According to ML-rev-vdW-DF2, Hf6PoBi2Se11 in No. 166 has a crystallographic density D_x of 7.95 g/cm³.
At the ML-r²SCAN level, Be2Ge in No. 225 shows a magnetic moment of 0.000 Bohr magnetons per atom.